Machine-learning estimates, not calculations

Formula, Symmetry, System, Method, Remark, Result
HfSiO4, I41/amd, B on Hf's site next to Sr on Hf's site, ML-predicted HSE06, shallow levels aren't counted, transition level above valence band (+1/0) 0.58 eV
wurtzite GaN, No. 186, P–C defect pair (P_N–Cᵢ), surrogate HSE06, shallow levels aren't counted, transition level above valence band (+2/+1) 1.61 eV
4H-SiC, P63mc, N on C's site next to interstitial Be, surrogate HSE06, shallow levels aren't counted, transition level above valence band (+3/+1) 1.23 eV
HfZrO₄, No. 7, "Ag–Te defect pair (Ag_Hf–Te_O), ordered arrangement of the alloy atoms", ML-predicted HSE06, shallow levels aren't counted, transition level above valence band (-1/-3) 2.68 eV
C-type Sc₂O₃, -, P–Sn defect pair (P_O–Sn_Sc), ML-predicted HSE06, shallow levels aren't counted, transition level above valence band (+4/+2) 2.1 eV
baddeleyite (ZrO₂), -, As–Zn defect pair (As_O–Zn_Zr), ML-predicted HSE06, shallow levels aren't counted, transition level above valence band (+1/-1) 2.88 eV
α-Al₂O₃, No. 167, Fe–La defect pair (Fe_Al–La_Al), estimated HSE06, shallow levels aren't counted, transition level above valence band (-1/-2) 7.37 eV
h-BN, P63/mmc, La on B's site next to Zr on B's site, ML-predicted HSE06, shallow levels aren't counted, transition level above valence band (+1/0) 3.63 eV
β-Si3N4, P63/m, Mg on Si's site next to Y on Si's site, ML-predicted HSE06, shallow levels aren't counted, transition level above valence band (-1/-2) 1.52 eV
InGaZnO₄, No. 10, "Sr–N defect pair (Sr_Ga–Nᵢ), ordered arrangement of the alloy atoms", ML-HSE06, shallow levels aren't counted, transition level above valence band (+2/+1) 0.65 eV
β-Ga₂O₃, -, Na–Cu defect pair (Na_Ga–Cuᵢ), estimated HSE06, shallow levels aren't counted, transition level above valence band (+1/0) 0.93 eV
zincblende InP, No. 216, B–vacancy defect pair (B_In–V_In), ML-HSE06, shallow levels aren't counted, transition level above valence band (+1/0) 0.22 eV
C, Fd-3m, P on C's site next to Se on C's site, estimated HSE06, shallow levels aren't counted, transition level above valence band (0/-1) 4.31 eV
wurtzite BeO, No. 186, Li–S defect pair (Li_Be–S_O), surrogate HSE06, shallow levels aren't counted, transition level above valence band (+1/0) 2.12 eV
monoclinic HfO2, P21/c, Fe on Hf's site next to interstitial Ni, surrogate HSE06, shallow levels aren't counted, transition level above valence band (+1/0) 2.29 eV
hexagonal La2O3, P-3m1, Mn on La's site next to Te on O's site, ML-HSE06, shallow levels aren't counted, transition level above valence band (-2/-3) 5.02 eV
Si2N2O, Cmc21, Cl on N's site next to Zr on Si's site, ML-estimated HSE06, shallow levels aren't counted, transition level above valence band (-2/-4) 6.56 eV
cubic Y2O3, Ia-3, C on Y's site next to a vacancy of O, estimated HSE06, shallow levels aren't counted, transition level above valence band (+1/0) 3.75 eV
w-AlN, -, Hf–Se defect pair (Hf_Al–Se_N), surrogate HSE06, shallow levels aren't counted, transition level above valence band (+1/0) 4.5 eV
Si-I, -, Bi–Mo defect pair (Bi_Si–Mo_Si), ML-predicted HSE06, shallow levels aren't counted, transition level above valence band (+2/+1) 0.21 eV
α-quartz SiO2, P3221, vacancy of O next to interstitial K, ML-HSE06, shallow levels aren't counted, transition level above valence band (+1/0) 6.05 eV
periclase (MgO), -, P–F defect pair (P_O–Fᵢ), ML-predicted HSE06, shallow levels aren't counted, transition level above valence band (+2/+1) 1.55 eV
cubic ZnSe, -, Fe–O defect pair (Feᵢ–Oᵢ), estimated HSE06, shallow levels aren't counted, transition level above valence band (+1/0) 1.62 eV